Estimates from a network trained on simulations for known or invented materials (not simulated directly).

At the ML-r²SCAN+rVV10 level, a dilute W solute in Mo in R-3m shows a dissolution energy from the elemental solute of 0.0 eV.
According to ML-r2SCAN, NaLuF4 in I41/amd has an estimated bandgap energy of 7.5 eV.